Estimates from a network trained on simulations (not first-principles results).

With ML-r2SCAN, we obtain for the Hf(HPO3)2(0001) surface (space group #164) a VBM depth below vacuum of 7.34 eV.
With ML-r²SCAN+rVV10, we obtain for a-Al0.59Hf0.31Ta0.1Ox (remark: a learned potential made the glass) a Young's modulus of 149 GPa.
With ML-r2SCAN, we obtain for Pd3ZnC (space group C2/c) a bulk modulus B of 165 GPa.
With ML-r2SCAN, we obtain for a-Nb0.54Ti0.3Y0.16Ox (remark: a learned potential made the glass) a total dielectric constant (electronic + ionic) of 25.2.